Neural-network predictions for real and hypothetical materials:

We ran ML-r²SCAN on CsRbRe2O8 (P-6c2) and found that its formation energy with spin-orbit coupling is -2.0 eV/atom.
When NiSn4Te2 (P-3m1) is calculated with ML-r²SCAN, the cohesive energy is 3.3 eV/atom.
When La3Au4Al2 (C2/m) is calculated with ML-r²SCAN, the reflectance (633 nm) is 60 %.
We ran ML-r²SCAN on Sr2PdY3Te4 (P-4m2) and found that its daylight through a 10 nm film is 66 %.
When Mg2B2SeS4 (P-3m1) is calculated with ML-r2SCAN+rVV10 and r2SCAN, the electron polaron binding is 49 meV.
When PbGa2Br6 (R3) is calculated with ML-HSE, the predicted least direct gap is 4.0 eV.
We ran ML-r²SCAN on Ni6PdSe (P4/mmm) and found that its Young's modulus is 171 GPa.
We ran ML-r²SCAN on TbZnGa4 (Cmmm) and found that its interband ε2 (3 eV) is 18.
When Mg2Ni6As5 (I4/mmm) is calculated with ML-r²SCAN, the interband ε2 (3 eV) is 10.
When Sc2IrAs (Amm2) is calculated with ML-r²SCAN, the absorption of a small sphere in water (700 to 1350 nm) is 4.7 μm²/μm³.
When BCdSbO (P4/nmm) is calculated with ML-r²SCAN, the highest phonon frequency is 1119 cm-1.
We ran ML-r²SCAN on Al2FeCoSi2Rh2 (Pmmm) and found that its elastic constant (C13) is 146 GPa.